Within ML-r2SCAN, Ta₂Ir₃Si(111) (space group Fd3̄m, No. 227) is found to have an E_ads of NH₃ (r2SCAN) of -1.5 eV. NbZnSn₃(010) (space group Cmcm, No. 63) was studied in ML-RPBE, where its energy of hydrogen adsorption with the revised Perdew–Burke–Ernzerhof (RPBE) functional equals 0.2 eV. Within ML-r2SCAN, FeRh₄Ge₂(001) (space group I4/mmm, No. 139) is found to have an E_ads of CO (r2SCAN) of -1.4 eV. Ta₆Hg₃GeP₂Se₅(010) (space group Cmmm, No. 65) was studied in ML-RPBE, where its energy of hydrogen adsorption with the revised Perdew–Burke–Ernzerhof (RPBE) functional equals 0.4 eV. Within ML-RPBE, Y₃ZnB₄(0001) (space group P6̄m2, No. 187) is found to have an E_ads of CO (RPBE) of -2.0 eV. Sc₂Be₂Nb₆O₁₃(310) (space group P4/mbm, No. 127) was studied in ML-RPBE, where its E_ads of OH (RPBE) equals -1.7 eV. La₁₇Se₂₄(110) (space group I4̄, No. 82) was studied in ML-RPBE, where its E_ads of OOH (RPBE) equals 1.8 eV. HfPd₂Au₆(131̄) (space group C2/m, No. 12) was studied in ML-r2SCAN, where its DFT-r2SCAN adsorption energy of atomic chlorine equals -1.6 eV. Within ML-RPBE, Pt₄Os(121) (space group I4/m, No. 87) is found to have an E_ads of OH (RPBE) of 0.4 eV. Within an ML model of the study of adsorption in HSE06 (starting from r2SCAN's structures), SmAu₃Al₇(101̄4) (space group R3̄c, No. 167) is found to have a ΔE_ads(NH₃) at the HSE06 level of -1.1 eV. The (0001) surface of CsZr3WSi8N16 (space group P-6m2) was studied in an ML model of the study of adsorption in HSE06+D4 (starting from r2SCAN's structures), where its energy of adsorption of oxygen from D4-corrected HSE06 equals 2.1 eV. Within ML-RPBE, ordered NaSe₀.₅S₀.₅(102̄) (space group P2₁/c, No. 14) is found to have an E_ads of OOH (RPBE) of 3.8 eV.